| formula | symmetry | system | method | remark | result |
|---|---|---|---|---|---|
| AsGaO4 | P3121, #152 | Li_{i} | ML-r2SCAN with HSE06 band edges | further charges may be stable | transition level above valence band (+1/0) 4.9 eV |
| cubic germanium(110)/orthorhombic antiperovskite Sr3SiO(100) heterostructure | - | - | ML-r2SCAN+rVV10 with HSE06 band edges | - | valence offset (film less substrate) 0.1 eV |
| Au8Ca6YZn | R-3m, #166 | - | ML-r²SCAN | - | resistivity at 300 K 27 μΩ cm |
| As2BaCr2 | I4/mmm, #139 | interstitial arsenic diffusion, path: the easiest | ML-r2SCAN+rVV10 on a learned potential's paths | - | migration barrier 0.6 eV |
| Ge3N4 | P63/m, #176 | Al_{Ge} | ML-HSE | further charges may be stable | transition level above valence band (0/-1) 0.7 eV |
| NiGa/c-BN(001) | - | - | ML-r²SCAN | - | interface energy 4.4 J/m² |
| Ag2Ba2BiSb | P-6m2, #187 | - | ML-r2SCAN+rVV10 | - | bulk modulus 43 GPa |
| a-Al0.59B0.38Ca0.03O1.485 | - | - | ML-r²SCAN | a learned potential made the glass | static dielectric constant 6.7 |